ML-DFT (r2SCAN) predicts that intermetallic Sc2Ni9La (Pmm2) has an imaginary dielectric function ε2 (interband only) at 0.5 eV of 85.

ML-DFT (r2SCAN) gives Y2MgAl2 (Cmmm) an imaginary dielectric function ε2 (interband only) at 0.5 eV of 40.3.

ML-DFT (r2SCAN) predicts that intermetallic TiWRh6 (P-6m2) has an imaginary dielectric function ε2 (interband only) at 0.5 eV of 42.6.

ML-DFT (r2SCAN) gives intermetallic SrAu6La2 (P4/mmm) an imaginary dielectric function ε2 (interband only) at 0.5 eV of 60.